Note: every value here is a machine-learned estimate of the named method's result; none was calculated or measured. Some random noise has been added.

Evaluating the pair stabilization energy (energy saved by combining two neutral defects into a neutral complex) for the first-neighbour pair formed by substitutional Ag on the Ge site and Nb at a site normally held by Ge in germanium with ML-HSE06 gives 1.1 eV.
The dopant segregation energy (best interface site relative to the semiconductor interior, negative if the interface is preferred) that ML-r2SCAN assigns to Be occupying one Si site located at the Si(001)/Ti3Au boundary (remark: an idealized interface) is -1.99 eV.
Within the ML-r2SCAN+rVV10 approximation, the relaxed film-substrate work of separation for Sb(0001) on Mo-ended SrMoO3(001) (cubic perovskite structure) with C at an areal density of 10.4 nm^-2 between them (remark: this method has passed no lab check, and failed one on pairs that react) takes the value 1.3 J/m2.
The ML-r2SCAN best-site segregation energy (interface minus semiconductor interior) for Zr at an interstitial site at the interface that Si(111) forms with IrGe (remark: an idealized interface) is -3.7 eV.
The entry for Pd at an interstitial site in the first coordination shell of Mo on the Hf sublattice in polar orthorhombic HfO2 (remark: all defects neutral) records the ML-HSE06 pairwise binding energy as about 5.24 eV.
If ML-r2SCAN is used for Sb(0001) on ζ-Fe2N-type W2C(111) with 12.2 atoms/nm² of H where the two meet (remark: not checked against measurements), the resulting interfacial work of separation is 0.03 J/m2.
In ML-r2SCAN, the dopant segregation energy (best interface site relative to the semiconductor interior, negative if the interface is preferred) associated with Sn at a site normally held by Si where TiAl2 meets Si(111) (remark: an idealized interface) is -0.5 eV.
We report the ML-r2SCAN interfacial work of separation (both surfaces relaxed, impurity retained by the one that binds it more strongly) for ilmenite-type MgTiO3(10-14) covered first with Mn at a coverage of 0.89 ML and then with Nb(110) (remark: not checked against measurements) as 1.68 J/m².
According to ML-HSE06, the incremental interstitial binding energy for the defect in silicon made by adding interstitial Hf to the vacancy-centred C3V cluster (remark: all defects neutral) equals 6.4 eV.
At the ML-HSE06 level, the pair stabilization energy (energy saved by combining two neutral defects into a neutral complex) for a defect pair in ZnO (P63mc) with Nb at an interstitial site next to interstitial Pd is about 2.33 eV.
This section concerns the defect in germanium made by adding the Zr_i defect to the B2V cluster, whose neutral-interstitial binding energy in ML-HSE06 is 4.8 eV.
Modelling an interface between Ru (hcp) and SiGe(001) containing the In-on-Si substitution (remark: an idealized interface) with ML-r2SCAN, one finds that the interface segregation energy (lowest-energy interface site minus semiconductor bulk site) is -0.7 eV.
Result for interstitial W at the interface of Si(001) with an overlayer of Mg (remark: an idealized interface), ML-r2SCAN level, segregation energy: -1.7 eV.
For the Bi3SiV complex in germanium, the vacancy-dopant cluster binding energy (amount by which the neutral cluster lies below all its isolated neutral parts) expected from ML-HSE06 is about 5.0 eV.
The incremental binding energy (separate cluster and interstitial minus the combined complex, all neutral) for the defect in Si (Fd-3m) made by adding an interstitial Al atom to a single P3V defect, according to ML-HSE06, is about 5.1 eV.
